Ba4Al2O7 in P21/c, No. 14 by ML-r²SCAN → bulk modulus 76 GPa
LaCr4B8(110) surface in I4/mmm, No. 139 by ML-r²SCAN → work function 3.29 eV
MgB2GeN4 in I-42m, No. 121, temperature: 300 by ML-r²SCAN → mean lattice thermal conductivity with one isotope of each element at 300 K by the Boltzmann equation in r2SCAN 63 W/(m K)
K4BN2Cl(211) surface in P-1, No. 2 by ML-r²SCAN → surface energy 0.26 J/m²